Surrogate-model predictions for real and hypothetical materials (not first-principles results):

ML-r2SCAN+U run on pyrochlore Tl2Mn2O7 finished: mh* = 2.77 m_e
ML-r²SCAN run on cubic perovskite potassium magnesium hydride finished: mh* = 0.76 m_e